Estimates from a network trained on simulations for known or invented materials (not simulated directly):

Y3ZnC3(101) surface (Pmma) was studied in ML-r2SCAN meta-GGA, where its work function Φ equals 2.95 eV.
Within ML-r2SCAN with hybrid band edges, the GaN–a-SrTiO3 interface (remark: a learned potential made the glass; this method failed a lab check) is found to have a conduction band offset (insulator minus the semiconductor) of 1.69 eV.
Fe10Si3TeSe2 (P-6m2) was studied in ML-r2SCAN meta-GGA, where its ΔEf equals -0.11 eV per atom.
Hf21Nb3Cu28Si16Ni (P-62m) was studied in ML-GGA-PBEsol, where its bulk resistivity at room temperature equals 79 micro-ohm cm.
Interstitial Ru in SbOF (Pnma) (in the growth that favours it most) was studied in ML-r2SCAN+rVV10 with HSE06 band edges (remark: further charges may be stable), where its midgap formation energy equals 3.90 eV.
Within ML-r2SCAN meta-GGA, Zr2BSi3(102) surface (Amm2) is found to have a specific surface energy of 1.78 J/m2.
Cs2ZrAg2Se3O(10-2) surface (P-1) was studied in an ML model of the study of adsorption in HSE06+D4 (starting from r2SCAN+rVV10's structures), where its H adsorption energy (HSE06+D4) equals 0.96 eV.
Within ML-r2SCAN+rVV10, (La2O3)0.385(TiO2)0.519(Y2O3)0.096 glass (remark: a learned potential made the glass) is found to have an E_form of -3.66 eV per atom.
CaNiGe2O6 (C2/c) was studied in ML-r2SCAN+U, where its predicted Eg equals 3.30 eV.
Within ML-r2SCAN+rVV10 with HSE06 band edges, the B2O3 (01−11)/Ir (001) interface is found to have an n-SBH of 4.08 eV.
Within ML-r2SCAN+rVV10, Ce2BiCuS5 (C2) (at 300 K) is found to have a κ_lat without phonon-isotope scattering of 1.03 W/m-K.
tetragonal HfO2 (001) on trigonal BaMg2Sb2 (0001) was studied in ML-r2SCAN+rVV10 with HSE06 band edges, where its valence band discontinuity ΔEv (positive if higher in the film) equals -4.68 eV.
Within ML-r2SCAN meta-GGA, Ba2Mn2P2N (C2/m) is found to have a shear modulus of 35.6 GPa.
amorphous Sn43Ga33Zn24 oxide was studied in ML-r2SCAN+rVV10 (remark: a learned potential made the glass), where its density (d) equals 6.04 g cm⁻³.
Fe63Ge13P24 glass (at.%) was studied in ML-r2SCAN meta-GGA (remark: a learned potential made the glass), where its E_form equals -0.06 eV per atom.
monolayer MoSSe (S side down) on a Hf (0001) electrode was studied in ML-r2SCAN+rVV10, where its ideal work of separation (unrelaxed) equals 3.27 J/m2.
a film of InSe (0001) [P-6m2] on monoclinic GdTaO4 (001) was studied in ML-r2SCAN+rVV10 (remark: this method failed a lab check), where its ideal work of separation equals 0.33 J/m2.
Within ML-r2SCAN+rVV10, Si0.61Ca0.28Mg0.11O0.691N0.613 glass (remark: a learned potential made the glass) is found to have an E_form of -2.21 eV per atom.
Within ML-r2SCAN+rVV10, Cs2KInBi2 (Ibam) is found to have a lattice contribution to the thermal conductivity at 300 K (directional average, single isotope per element, r2SCAN + BTE) of 0.63 W/m-K.
Within ML-r2SCAN+U, Zn2MnWO6 (R3) is found to have a conduction-band effective mass of 2.15 mₑ.
Au3La deposited on a-SiO2 was studied in ML-r2SCAN meta-GGA (remark: a learned potential made the glass; this method failed a lab check), where its EWF equals 3.52 eV.
amorphous Ca43Fe57 was studied in ML-r2SCAN meta-GGA (remark: a learned potential made the glass), where its E_form equals 0.21 eV per atom.
K3Np2PuSe6 (C2/m) was studied in ML-r2SCAN+rVV10, where its predicted Eg equals 0.57 eV.
(SiO2)0.624(Y2O3)0.176(MgO)0.2 glass was studied in ML-r2SCAN meta-GGA (remark: a learned potential made the glass), where its predicted band gap Eg including band-tail states equals 4.60 eV.